Sc on Mg's site in Tb3MgSiSe7 (P63) was studied in ML-r²SCAN with HSE06 band edges (remark: further charges may be stable; 4f levels left out), where its transition level above valence band (+1/0) equals 1.7 eV. $\mathrm{Sm_{Cd}}$ in MgCd$_3$O$_4$ (P$\bar{4}$3m) was studied in ML-HSE06 hybrid DFT (remark: further charges may be stable; 4f levels left out), where its transition level above valence band (+1/0) equals 1.8 eV. $\mathrm{I_{O}}$ in Ba$_2$HfTiO$_6$ (P4mm) was studied in ML-HSE06 hybrid DFT (remark: further charges may be stable), where its transition level above valence band (+1/0) equals 3.5 eV. Interstitial H in KZn4As3 (R-3m) was studied in ML-r²SCAN+rVV10 with HSE06 band edges (remark: further charges may be stable), where its transition level above valence band (+1/0) equals 0.4 eV. $\mathrm{N_{O}}$ in ReSi$_{23}$O$_{48}$ (P1) was studied in ML-r²SCAN with HSE06 band edges (remark: further charges may be stable), where its transition level above valence band (+1/0) equals 0.1 eV. $\mathrm{Cl_{O}}$ in La$_2$O$_2$(O$_2$) (C2/m) was studied in ML-r²SCAN with HSE06 band edges (remark: further charges may be stable), where its transition level above valence band (+1/0) equals 2.0 eV. $\mathrm{v_{O}}$ in La$_4$Ti$_3$O$_{12}$ (P1) was studied in ML-r²SCAN with HSE06 band edges (remark: further charges may be stable), where its transition level above valence band (+1/0) equals 4.0 eV. Al on Zn's site in BeZnSn2As4 (I-4) was studied in ML-r²SCAN with HSE06 band edges (remark: further charges may be stable), where its transition level above valence band (+1/0) equals 1.1 eV. Within ML-r²SCAN+rVV10 with HSE06 band edges, $\mathrm{Mn_{Mg}}$ in Mg$_2$TeSe (I$\bar{4}$2d) (remark: further charges may be stable) is found to have a transition level above valence band (+1/0) of 0.2 eV. Within ML-HSE06 hybrid DFT, $\mathrm{Se_{Cs}}$ in CsCdSn$_2$AsSe$_7$ (P2$_1$/c) (remark: further charges may be stable) is found to have a transition level above valence band (+1/0) of 0.6 eV. Within ML-HSE06 hybrid DFT, $\mathrm{Ba_{Rb}}$ in Rb$_3$Sb (Fm$\bar{3}$m) (remark: further charges may be stable) is found to have a transition level above valence band (+1/0) of 1.3 eV. $\mathrm{S_{Ru}}$ in Ag$_3$BiRu$_2$(SO$_4$)$_6$ (P$\bar{1}$) was studied in ML-r²SCAN with HSE06 band edges (remark: further charges may be stable), where its transition level above valence band (+1/0) equals 1.0 eV. Ni on Cu's site in AgCu2PSe4 (I-42m) was studied in ML-HSE06 hybrid DFT (remark: further charges may be stable), where its transition level above valence band (+1/0) equals 0.4 eV. Within ML-r²SCAN with HSE06 band edges, $\mathrm{B_{i}}$ in Ca(BH$_4$)$_2$ (P$\bar{4}$n2) (remark: further charges may be stable) is found to have a transition level above valence band (+1/0) of 4.6 eV. $\mathrm{Nb_{Hf}}$ in Er$_2$HfS$_5$ (Pnma) was studied in ML-r²SCAN with HSE06 band edges (remark: further charges may be stable; 4f levels left out), where its transition level above valence band (+1/0) equals 1.3 eV. Within ML-r²SCAN with HSE06 band edges, $\mathrm{v_{Se}}$ in Zn$_4$Ga$_4$Te$_3$As$_4$Se (P$\bar{1}$) (remark: further charges may be stable) is found to have a transition level above valence band (+1/0) of 0.4 eV.